A fitted model's guesses for possibly hypothetical materials (not simulated directly).

[ML-DFT (r2SCAN)] Zn2PN3 (201) surface [P42/mnm]: E_surf = 1.6 J/m^2